Estimated by a model fitted to DFT

surrogate r2SCAN+rVV10 predicts that MnPt (001) [P4/mmm]/RbF (100) [Fm-3m] (remark: this method failed a lab check: work of separation) has an interfacial work of separation of 0.57 J m-2.